Estimates, from a fitted model

# ML-estimated static dielectric constant; ML-estimated thermal conductivity [W/(m K)]; ML-estimated formation enthalpy [eV atom⁻¹]
MgPt3S6 (magnesium platinum sulfide) is 14.6 7.5 -0.58
Cd0.95Zn0.05S2 (cadmium zinc sulfide) is 14.3 1.8 -0.50
Dy2Ba2SiO7 is 15.3 1.6 -3.59
B0.46Mn0.46O is 9.8 5.8 -2.38
NdNaH2O9Se2 [P3121] is 8.5 1.4 -1.67
Rb6Lu2P4Cl2O23 is 6.5 1.0 -2.35
GeAs2S4 is 14.6 1.7 -0.24
CdAg2O2 is 12.3 1.9 -0.62
Ir2S3O9 is 6.1 7.2 -1.10
LiReS4 is 9.7 3.6 -0.63
BaCe(GeO3)3 is 10.5 2.3 -2.56